{"compound": "Ba6Mn5O15", "space_group": "R32", "system": "(11-20) surface", "method": "ML-r2SCAN meta-GGA", "γ_surf [J/m^2]": 0.86}
{"compound": "Li2Ni(CO3)2", "space_group": "P63/m", "system": "(11-20) surface", "method": "ML-r2SCAN meta-GGA", "γ_surf [J/m^2]": 0.59}
{"compound": "(001)-oriented MgV2Tc2S8 surface", "space_group": "Imm2, no. 44", "method": "ML-r2SCAN meta-GGA", "γ_surf [J/m^2]": 0.45}
{"compound": "(20-1)-oriented Ba4Os6O18Cl surface", "space_group": "C2/m, no. 12", "method": "ML-r2SCAN meta-GGA", "γ_surf [J/m^2]": 0.83}